Estimated by a model fitted to DFT

With ML-predicted HSE06, we obtain for the nearest-neighbour configuration of N at an interstitial site and the P_Hf substitutional defect in monoclinic HfO2 (space group P21/c) a reaction energy gain for P_Hf(+1) + N_i(+2) → P_Hf–N_i(+3) of 1.04 eV.

With ML-predicted HSE06, we obtain for S on C's site next to Se on Si's site in 3C-SiC a binding energy (Fermi level at the conduction band's bottom) of 0.67 eV.